Estimates, from a fitted model

Columns: ML-estimated band gap [eV]; ML-estimated Debye temperature Θ_D [K]; ML-estimated melting point T_m [kelvin]
Rb2ZnGe3Se8 2.27, 170, 901
Cs2EuO3 2.64, 200, 1388
Cs2SiS3 3.86, 150, 993
orthorhombic HoFe0.68Cr0.32O3 (Pnma, #62) 1.91, 470, 2034
Si0.95Pt0.05O2 5.07, 540, 1452
NaCa(CO2)3 4.26, 400, 953
CsPbI1.4Br1.6 2.14, 110, 775
Ho4Hf3SnSe6S7 1.30, 240, 1649
hexagonal Mo0.06W0.94S2 (P63/mmc, #194) 2.05, 260, 1663
Ru0.99Rh0.01S1.95 1.36, 550, 1909
Dy4TiSe3.84S0.16O4 0.30, 280, 1871
In1.56Ga0.44HgSe4 1.53, 180, 1116
H6C5.94N0.06S 2.54, 270, 455
TiSn6Si3IN13 2.27, 470, 1667
RbZn0.3Ge0.7Br3 2.89, 140, 641
Zn0.7Ca0.3O 3.79, 390, 1847